| Formula | Symmetry | Case | Functional | Remark | Result |
|---|---|---|---|---|---|
| trigonal Ca3Zr4Ti2Zn3N12 | P31m | - | ML-r²SCAN | - | hole mass 0.8 m0 |
| non-crystalline Hf0.76Al0.24OxNy (N/(N+O) = 0.05) | - | - | ML-r²SCAN | a learned potential made the glass | static k value 17 |
| In0.625Al0.375As0.875Sb0.125/AlAs0.5Sb0.5 heterojunction on a (001) InAs substrate | - | - | ML-HSE06 + SOC | this method failed a lab check | conduction band discontinuity ΔEc (positive if higher in AlAs0.5Sb0.5) 0.6 eV |
| CaZn3Cd2S6 | I41/a | - | ML-r²SCAN+rVV10 | - | B0 64 GPa |
| K contact on AlGaN2(10-10) | - | - | ML-r²SCAN | - | interfacial energy σ 1.6 J m⁻² |
| trigonal SrCuAlSi2S7 | P3_1 | - | ML-r²SCAN | - | estimated bandgap 2.2 eV |
| largely disordered OsPb in contact with amorphous SiO2 | - | - | ML-r²SCAN | a learned potential made the glass | unrelaxed Wad 0.2 J m⁻² |
| monoclinic Cu5Ge2S7 | C2 | neutral Cu vacancy (V_Cu), Cu-rich | ML-r²SCAN | - | defect formation enthalpy ΔHf 1.0 eV |
| Nb2Se3 on Ge(111) | - | - | ML-r²SCAN | - | interfacial energy σ 0.8 J m⁻² |
| triclinic Ta2Ru3Pt3 | P1 | - | ML-r²SCAN | - | plasma frequency 3.7 eV |
| MgS/Hg0.6875Mg0.3125S on InP(001) | - | - | ML-HSE06 + SOC | this method failed a lab check | conduction band discontinuity ΔEc (positive if higher in Hg0.6875Mg0.3125S) -1.6 eV |
| tetragonal MnPd5P (212) | P4/mmm | - | ML-r²SCAN+rVV10 | - | γ_surf 1.8 J m⁻² |
| F-43m AlAs(110) on Pm-3m RbAu(100) | - | - | ML-r²SCAN+rVV10 with HSE06 band edges | - | valence band discontinuity ΔEv (positive if higher in AlAs) -0.5 eV |
| tetragonal CaEuMg3AgP4 | P-4m2 | - | ML-r²SCAN | - | estimated bandgap 0.0 eV |
| Ca2N/1L SnSe | - | - | ML-r²SCAN+rVV10 with HSE06 band edges | this method failed a lab check | n-type SBH 0.7 eV |
| InSb/In0.9375Ga0.0625Sb heterojunction on a (001) In0.5625Al0.4375Sb substrate | - | - | ML-HSE06 + SOC | this method failed a lab check | conduction band discontinuity ΔEc (positive if higher in In0.9375Ga0.0625Sb) 0.0 eV |
| tetragonal Rb13Na2Cd3Sb6As | P-4 | - | ML-DD-r²SCANH with spin-orbit coupling | - | estimated bandgap 1.5 eV |
| triclinic Hf4CoIn3 | P1 | - | ML-r²SCAN | - | plasma frequency 2.1 eV |
| Sr9Hf2Cu3Ni | Pnnm | (110) surface | ML-GGA-PBEsol | - | γ_surf 0.5 J m⁻² |
| MgGaF5 | C2221 | Dy on Mg's site | ML-r²SCAN with HSE06 band edges | further charges may be stable; 4f levels left out | (0/+1) donor level above the valence band 7.0 eV |
| amorphous B53Co39Ag8 oxide | - | - | ML-r²SCAN+rVV10 | a learned potential made the glass | ΔEf -2.0 eV/atom |
| rhombohedral CePa2O7 | R-3m | Ce diffusion via vacancies, ion charge: 2, path: the easiest | ML-HSE06 on a learned potential's paths | - | migration energy 3.0 eV |
| non-crystalline Zr0.67Al0.18Hf0.09Si0.06OxNy (N/(N+O) = 0.13) | - | - | ML-r²SCAN with HSE06's shift | a learned potential made the glass; this method failed a lab check | estimated band gap energy by the Tauc method 4.1 eV |
| orthorhombic Mg3N2 | Amm2 | - | ML-G0W0 with spin-orbit coupling | - | estimated bandgap 2.8 eV |
| ZrTaCo2Te2Se | P2/m | - | ML-HSE | - | estimated bandgap 0.0 eV |
| Im-3m Ta(110) on F-43m AlP(100) | - | - | ML-r²SCAN+rVV10 with HSE06 band edges | this method failed a lab check | n-type SBH 0.8 eV |
| Ru3Tl in contact with amorphous SiO2 | - | - | ML-r²SCAN | a learned potential made the glass | unrelaxed Wad 0.2 J m⁻² |
| triclinic Ca4W3O12(SeO3) | P1 | - | ML-r²SCAN | - | shear elastic modulus 37 GPa |
| tetragonal MgRuNbO6 | P4_2nm | - | ML-HSE | - | estimated bandgap 2.0 eV |
| orthorhombic Pd5Sn2 (011) | Ibam | - | an ML model of the study of adsorption in HSE06+D4 (starting from r²SCAN+rVV10's structures) | - | HSE06-D4 adsorption energy of CO -1.6 eV |
| YIr2 contact on AlSb(110) | - | - | ML-r²SCAN | - | interfacial energy σ 0.4 J m⁻² |
| ScIn3 on AlSb(110) | - | - | ML-r²SCAN | - | interfacial energy σ 0.4 J m⁻² |